crystal	symmetry	case	theory	remark	result
Co2AlGe	Pmma	neutral germanium vacancy, under germanium-rich conditions	ML-r²SCAN	-	E_f 0.76 eV
KLiSO4 (lithium potassium sulphate)	P63	-	ML-r²SCAN	-	electron effective mass m* 0.59 m_0
monolayer PtS2 on Al(110)	-	-	ML-r2SCAN+rVV10	-	unrelaxed W_sep 1.01 J/m2
Ba2Ta2O7	Cmcm	-	ML-r2SCAN+U	-	mh* 3.10 m_0
tetraberyllium boride in contact with zinc oxide (0001)	-	-	ML-r²SCAN	-	interfacial energy -3.96 J/m2
amorphous La65Si18Ir17 oxide	-	-	ML-r²SCAN	a learned potential made the glass	static dielectric constant 20.1
Dy5Fe3Sb2S5	P4/nmm	(102) surface plane	ML-RPBE	-	adsorption energy of OH calculated with the RPBE functional -1.40 eV
barium telluride (100)/calcium oxide (100) heterointerface	-	-	ML-r2SCAN+rVV10 with HSE06 band edges	-	barrier height for holes going from BaTe to CaO 1.35 eV